crystal & space group & case & method & result \\
\hline
SmPd5Ge (001) & P4/mmm & - & ML-RPBE & RPBE ΔE_ads(*O) 0.3 eV \\
AgBiZr2Te6 (0001) & P-31m & - & an ML model of the study of adsorption in HSE06 (starting from r²SCAN's structures) & HSE06 adsorption energy of H 1.0 eV \\
LaBi3Se6 (010) & Fddd & - & an ML model of the study of adsorption in HSE06 (starting from r²SCAN's structures) & HSE06 adsorption energy of S 0.4 eV \\
CoHg7Ge21Rh21 (0001) & P3 & - & ML-RPBE & RPBE ΔE_ads(*N) 1.9 eV \\
Y2Ni12Ge7 & P-6 & (21-30) surface & an ML model of the study of adsorption in HSE06 (starting from r²SCAN's structures) & HSE06 adsorption energy of H -0.9 eV \\
IrGa2Pb (001) & Pmma & - & ML-RPBE & RPBE ΔE_ads(*C) 4.2 eV \\
GaS3 (100) & P21/m & - & ML-RPBE & E_ads of OH (RPBE) 1.2 eV \\
HfCuAg & P4/nmm & (001) surface & an ML model of the study of adsorption in HSE06 (starting from r²SCAN's structures) & CO adsorption energy (HSE06) -0.6 eV \\
NiCu2Au & Pmmm & (001) surface & ML-RPBE & RPBE ΔE_ads(*Cl) -0.7 eV \\
HfPdSi (010) & Pnma & - & ML-r²SCAN & energy of adsorption of NH3 (r²SCAN meta-GGA) -1.4 eV \\
TiRu3O8 & Immm & (010) surface & ML-r²SCAN & energy of adsorption of NH3 (r²SCAN meta-GGA) -1.7 eV \\
Re3Ni (0001) & R-3m & - & ML-RPBE & RPBE ΔE_ads(*N) -1.0 eV \\